Surrogate-model predictions

ordered Hf0.5Zr0.5O2 (Pc, monoclinic), defect pair of the hafnium self-interstitial and a lanthanum dopant on a zirconium site (Hf_i–La_Zr), ordered alloy structure by ML-estimated HSE06 (remark: shallow levels aren't counted) => charge-state transition level (0/+1) referenced to the VBM 4.57 eV
diamond-cubic Ge, defect pair of the cobalt interstitial and a phosphorus substitutional (Co_i–P_Ge) by ML-predicted HSE06 (remark: shallow levels aren't counted) => charge-state transition level (0/+2) referenced to the VBM 0.62 eV
c-BN, defect pair of an oxygen dopant on a nitrogen site and an iron dopant on a boron site (O_N–Fe_B) by surrogate HSE06 (remark: shallow levels aren't counted) => charge-state transition level (0/+1) referenced to the VBM 2.54 eV
monoclinic HfO2 (P21/c), C on Hf's site next to Nb on Hf's site by surrogate HSE06 (remark: shallow levels aren't counted) => charge-state transition level (−3/−2) referenced to the VBM 4.63 eV
monoclinic ZrO2, defect pair of a silicon dopant on an oxygen site and a barium dopant on a zirconium site (Si_O–Ba_Zr) by estimated HSE06 (remark: shallow levels aren't counted) => charge-state transition level (+4/+6) referenced to the VBM 0.78 eV
wurtzite GaN (P63mc), Te on N's site next to interstitial F by surrogate HSE06 (remark: shallow levels aren't counted) => charge-state transition level (+2/+3) referenced to the VBM 0.3 eV
alpha-quartz SiO2 (P3221, trigonal), defect pair of a selenium dopant on an oxygen site and a fluorine dopant on an oxygen site (Se_O–F_O) by estimated HSE06 (remark: shallow levels aren't counted) => charge-state transition level (−1/+1) referenced to the VBM 5.01 eV
4H-SiC, defect pair of the fluorine interstitial and an indium dopant on a silicon site (F_i–In_Si) by estimated HSE06 (remark: shallow levels aren't counted) => charge-state transition level (−2/0) referenced to the VBM 1.39 eV
sapphire (Al2O3), defect pair of the copper interstitial and a missing aluminum atom (Cu_i–V_Al) by surrogate HSE06 (remark: shallow levels aren't counted) => charge-state transition level (+1/+2) referenced to the VBM 0.66 eV
bixbyite In2O3 (Ia-3, cubic), defect pair of a zirconium dopant on an indium site and a beryllium dopant on an indium site (Zr_In–Be_In) by estimated HSE06 (remark: shallow levels aren't counted) => charge-state transition level (+1/+2) referenced to the VBM 0.59 eV
wurtzite AlN (P63mc, hexagonal), defect pair of the potassium interstitial and an arsenic dopant on a nitrogen site (K_i–As_N) by ML-estimated HSE06 (remark: shallow levels aren't counted) => charge-state transition level (+2/+3) referenced to the VBM 0.2 eV
zircon-type HfSiO4, defect pair of a phosphorus dopant on a silicon site and a manganese dopant on a silicon site (P_Si–Mn_Si) by ML-estimated HSE06 (remark: shallow levels aren't counted) => charge-state transition level (+1/+2) referenced to the VBM 1.49 eV
diamond cubic Si (Fd-3m), P on Si's site next to interstitial Cr by ML-HSE06 (remark: shallow levels aren't counted) => charge-state transition level (0/+1) referenced to the VBM 1.11 eV
CuAu-I ordered InGaAs2 (P-4m2), Mg on Ga's site next to a vacancy of In, an ordered alloy by ML-HSE06 (remark: shallow levels aren't counted) => charge-state transition level (−2/0) referenced to the VBM 0.5 eV
zinc-blende GaAs (F-43m), interstitial Cl next to interstitial Cl by ML-estimated HSE06 (remark: shallow levels aren't counted) => charge-state transition level (0/+2) referenced to the VBM 0.35 eV
β-Ga2O3 (C2/m, monoclinic), defect pair of a zinc dopant on a gallium site and a barium dopant on a gallium site (Zn_Ga–Ba_Ga) by surrogate HSE06 (remark: shallow levels aren't counted) => charge-state transition level (−2/−1) referenced to the VBM 1.93 eV
rutile (TiO2), defect pair of a lithium dopant on a titanium site and a germanium dopant on a titanium site (Li_Ti–Ge_Ti) by surrogate HSE06 (remark: shallow levels aren't counted) => charge-state transition level (−3/−1) referenced to the VBM 0.88 eV
2H-WSe2, defect pair of the carbon interstitial and an oxygen dopant on a selenium site (C_i–O_Se) by estimated HSE06 (remark: shallow levels aren't counted) => charge-state transition level (0/+1) referenced to the VBM 0.96 eV
zinc-blende InP (F-43m), Cu on In's site next to Sb on In's site by ML-HSE06 (remark: shallow levels aren't counted) => charge-state transition level (0/+1) referenced to the VBM 0.06 eV
zinc-blende Si0.5Ge0.5, defect pair of the manganese interstitial and an oxygen dopant on a silicon site (Mn_i–O_Si), ordered alloy structure by ML-estimated HSE06 (remark: shallow levels aren't counted) => charge-state transition level (0/+1) referenced to the VBM 0.47 eV
A-type La2O3, defect pair of the nickel interstitial and the sodium interstitial (Ni_i–Na_i) by ML-HSE06 (remark: shallow levels aren't counted) => charge-state transition level (−1/0) referenced to the VBM 4.84 eV
B4 ZnO, defect pair of a fluorine dopant on an oxygen site and a carbon dopant on an oxygen site (F_O–C_O) by ML-estimated HSE06 (remark: shallow levels aren't counted) => charge-state transition level (+1/+3) referenced to the VBM 0.38 eV
InGaZnO4 (P2/m), Mn on Ga's site next to Y on Zn's site, an ordered alloy by ML-predicted HSE06 (remark: shallow levels aren't counted) => charge-state transition level (+1/+2) referenced to the VBM 0.81 eV
zinc-blende AlAs (F-43m, cubic), defect pair of a titanium dopant on an aluminum site and a tantalum dopant on an aluminum site (Ti_Al–Ta_Al) by ML-estimated HSE06 (remark: shallow levels aren't counted) => charge-state transition level (+1/+2) referenced to the VBM 0.72 eV
zircon (ZrSiO4), defect pair of a tantalum dopant on a silicon site and a strontium dopant on a silicon site (Ta_Si–Sr_Si) by ML-predicted HSE06 (remark: shallow levels aren't counted) => charge-state transition level (+1/+2) referenced to the VBM 0.67 eV
diamond (C), defect pair of a platinum substitutional and a beryllium substitutional (Pt_C–Be_C) by ML-predicted HSE06 (remark: shallow levels aren't counted) => charge-state transition level (−2/−1) referenced to the VBM 4.69 eV
β-Si3N4, defect pair of an yttrium dopant on a silicon site and a germanium dopant on a silicon site (Y_Si–Ge_Si) by ML-estimated HSE06 (remark: shallow levels aren't counted) => charge-state transition level (−3/−1) referenced to the VBM 5.01 eV
cubic BAs, defect pair of the potassium interstitial and an oxygen dopant on an arsenic site (K_i–O_As) by surrogate HSE06 (remark: shallow levels aren't counted) => charge-state transition level (0/+1) referenced to the VBM 0.63 eV
MgO (Fm-3m), C on O's site next to a vacancy of Mg by ML-HSE06 (remark: shallow levels aren't counted) => charge-state transition level (+1/+2) referenced to the VBM 2.25 eV